These calculated values have been blurred a little, so none is exact.

With exchange and correlation described by approximate r²SCAN (VASP, relaxed), the shift of the electron barrier for Sb in a void on the film side of the a-Ti0.62(Si,Ge)0.38/Si0.5Ge0.5 interface (sample 1, site 3, coordinated by 3 Ti, 3 Ge and 3 Si) is about 0.0 eV.
Property: solute-vacancy binding energy (positive if they attract); system: diffusion of Mo-site Mg via Mo vacancies in Mo; approximate r²SCAN value: 0.2 eV.
We report the approximate r²SCAN segregation energy (from the interior of Si) for interstitial lithium at the interface of Si0.75Ge0.25 grown on (110)-oriented silicon (0.6 x 10^14 cm^-2) (remark: the alloy is an ordered stand-in) as about -0.1 eV.
This section concerns a Mg atom occupying a Ga lattice site complexed with a Si atom occupying an As lattice site (MgGa–SiAs) in GaAs, whose binding energy (positive if they attract) (Mg_Ga(-1) + Si_As(-1) + h⁺ → Mg_Ga–Si_As(-1)) in approximate HSE is 0.38 eV.
At the approximate r²SCAN (Ansatz, on a learned potential's structure, coarse mesh) level, the segregation energy per defect for a (10-15) grain boundary in Ru with C in hole 2 and C for its roomy atom and S for its tight atom is -1.36 eV.
Here the transition level above valence band (-1/-2) for a Si atom occupying an Al lattice site complexed with a vacant O site (SiAl–VO) in corundum (Al2O3) (remark: Si_Al–v_O can rearrange into a lower defect) is given by approximate HSE as 6.53 eV.
With approximate r²SCAN+rVV10 with HSE06 band edges, the valence offset (film less substrate) for a Si2N2O(110)/cubic HfO2(110) junction is about 1.04 eV.
With the approximate HSE06+SOC functional, the electron barrier from the first layer into the second for the In0.25Al0.5625Ga0.1875As–AlAs heterointerface grown on GaAs(001) works out to about -0.12 eV.
